Rough figures, taken from calculations and perturbed at random.

As for a defect pair of an Al vacancy defect and an O vacancy defect in rhombohedral lanthanum aluminate (R-3c), the E<sub>bind</sub> (neutral defects, energy released on pairing) with approximate hybrid DFT (HSE06) comes out at about 7.2 eV.
What does approximate DFT (r2SCAN) give for the dopant segregation energy (interface minus Ge bulk) of the Ge/Si(111) heterostructure with an interfacial Ge or Si atom replaced by Se (impurity sheet density 1.95×10¹⁴ cm⁻²)? -0.1 eV.
For Mg on Zn's site next to N on O's site in InGaZnO4 (P2/m, an ordered alloy), we find the approximate DFT (r2SCAN) E(d = 3.85 Å) − E(nearest pair) for q = -1 (lowest found) to be about -0.4 eV.
The approximate hybrid DFT (HSE06) number for the metastable (+2/+1) defect level above the top of the valence band of F on O's site next to interstitial H in ZrSiO4 (I41/amd) is 5.49 eV.
Q: What is the approximate r²SCAN+rVV10 with HSE06 band edges conduction-band edge of BaBiO<sub>3</sub> above that of CdSe for the monoclinic BaBiO<sub>3</sub>(10-1)/cubic CdSe(110) heterojunction? A: about -0.40 eV.
